Note: every value here is a machine-learned estimate of the named method's result; none was calculated or measured. Some random noise has been added.

Q: What is the surrogate r2SCAN segregation energy (final minus initial energy as the dopant leaves the semiconductor interior for the best interface site) for interstitial Hf at the interface of ZrGe2 on Ge(111) (remark: an idealized interface)? A: -2.8 eV.
For reference, the surrogate HSE06 binding energy for the nearest-neighbour configuration of the Ca-on-Ge substitution and interstitial Pt in Ge (remark: all defects neutral) is 2.2 eV.
At the surrogate r2SCAN+rVV10 level, the work of adhesion (energy per area to part the interface into relaxed surfaces, leaving the impurity where the energy is lower) for Zn(0001) on AlF3(01-12) (rhombohedral trifluoride structure) with 0.87 ML of N between them (remark: this method failed a lab check: a work of adhesion's change between two substrates) is 0.1 J/m2.
Property: segregation energy (minimum dopant energy over interface sites minus its energy within the semiconductor); system: an interstitial Al atom at the junction of ZrGe and Ge(111) (remark: an idealized interface); surrogate r2SCAN value: about -1.4 eV.
The surrogate r2SCAN value of the interface segregation energy for the N_i defect sitting between the YCu5 film and the Si(001) surface (remark: an idealized interface) is -2.47 eV.
With surrogate HSE06, the total neutral-cluster binding energy for the SiSn2V complex in germanium is about 1.0 eV.
For reference, the surrogate r2SCAN dopant segregation energy (best interface site relative to the semiconductor interior, negative if the interface is preferred) for a single B interstitial placed at the Ni3Sn4-on-Si(001) interface (remark: an idealized interface) is -2.5 eV.
